Estimates, from a fitted model

For each compound: ML-estimated highest phonon frequency ω_max [cm^-1]; ML-estimated α_L [10⁻⁶/K]; ML-estimated incompressibility [GPa]; ML-estimated melting point T_m [K]
K₈Te₃WO₁₆ | 832 25.1 48.3 1290
Au₂O (aurous oxide) | 550 2.4 79 1071
TbTeCl | 223 14.1 47.0 1468
Cmcm CeSi₆N₉ | 1123 3.9 192 2250
Fe₁₀Al₂Y₆Se₂₇ | 338 11.8 50 1285
Na3TiO8 | 901 29.8 47.3 928
KBr₀.₁₆Cl₀.₈₄ | 161 38.6 17.7 998
Rb₀.₁Cs₀.₉BH₄ | 2307 37.7 12.3 699